Surrogate-model predictions

Calculations on In(C) diffusing via V(C) [-2] in SiC in F-43m (3C) with ML-estimated r2SCAN yield a migration barrier of 5.51 eV.
Calculations on Sc on Hf's site next to Ta on Hf's site in monoclinic HfO2 with ML-HSE06 (remark: shallow levels aren't counted) yield a 0/-1 level relative to the VBM of 4.79 eV.